Approximate values: calculated results with some random noise added.

Q: What is the approximate r2SCAN+rVV10 interface separation energy for cubic CsH (100) on orthorhombic Ca₂SnO₄ (101)? A: 1.02 J/m^2.
The approximate r2SCAN+rVV10 interface separation energy for orthorhombic TiGe₂ (111) on α-BaCu₂S₂ (001) (remark: this method failed a lab check: work of separation) is about 1.49 J/m^2.
The approximate r2SCAN (Ansatz, on a learned potential's structure, coarse mesh) functional places the grain boundary segregation energy per defect for the Cl-doped Ir Σ13(320) boundary (dopant on the loose substitutional site) at about -3.26 eV.
As for As for Si in plane 3 (site 1, with 4 Si as neighbours) at a contact of amorphous Co0.50Si0.50 on Si, sample 2, the ΔΦBn with approximate r2SCAN (VASP, relaxed, k points: 6) comes out at -0.5 eV.
Estimated segregation energy E_seg from the bulk for the P-doped a-Ti₀.₅₀(Si,Ge)0.50/Si₀.₅Ge₀.₅ contact (sample 2, dopant on Ge site 1 in plane 2, with 2 Ge and 2 Si neighbors) (approximate r2SCAN (VASP, relaxed, k points: 4)): about -0.6 eV.
For the metastable (-3/-2) charge transition level above the VBM of substitutional N on the O site next to a vacant O site in zircon-type O₄SiZr, approximate r²SCAN yields about 5.6 eV.
Result for substitutional B on the Si site next to substitutional Mg on the Si site in low quartz (O₂Si) (remark: the host may rearrange around B_Si–Mg_Si(+2)), approximate r²SCAN level, metastable (+1/+2) charge transition level above the VBM: about -0.4 eV.
Estimated metastable (-2/-1) charge transition level above the VBM for substitutional Mg on the Ti site next to substitutional Sc on the Ti site in tetragonal O₃SrTi (remark: sensitive to the host's soft mode; the perfect host can distort, which the reference lacks; Mg_Ti–Sc_Ti(-1) has rearranged away from the named sites; the host may rearrange around Mg_Ti–Sc_Ti(-1)) (approximate HSE): 1.42 eV.
At the approximate r²SCAN level, the energy change on moving the solute from the main interface site to a substitutional site in the 6th Si atomic layer for Si₀.₅Ge₀.₅ on (111) Si with Se substitution for either Ge or Si at the interface (1.95 x 10^14 cm^-2) (remark: the alloy is an ordered stand-in) is about 0.05 eV.
Approximate HSE06 + SOC conduction band lineup (AlP₀.₀₆₂₅Sb₀.₉₃₇₅ measured from AlAs₀.₁₂₅Sb₀.₈₇₅) for the junction between AlAsSb (Sb fraction 0.875) and AlPSb (Sb fraction 0.9375), strained to InAs (110): 0.26 eV.
For the valence band lineup (SrTiO₃ measured from AgInO₂) of Pm-3m SrTiO3(110) on R-3m AgInO2(01-12), approximate r2SCAN+rVV10 with HSE06 band edges yields about -1.23 eV.
Using approximate HSE, we find that the metastable (+1/+2) charge transition level below the CBM for substitutional Cl on the Te site next to a vacant Te site in TeZn (remark: the host may rearrange around Cl_Te–v_Te(+1)) is 1.38 eV.
For Si₀.₇₅Ge₀.₂₅ on (001) Si with S substitution for either Ge or Si at the interface (1.69 x 10^14 cm^-2) (remark: the alloy is an ordered stand-in), we find the approximate HSE ΔE_seg (bulk Si → interface) to be 0.0 eV.
For YIr on GaN(000-1) (remark: this method failed its lab check), the Ec − EF at the interface expected from approximate r2SCAN with HSE06 band edges is 1.04 eV.
We consider Si-vacancy-assisted migration of Si-site B in 3C-CSi (#216, neutral charge state, unpaired electrons: 1), for which the approximate r²SCAN highest transition-state energy among solute hops is 6.1 eV.
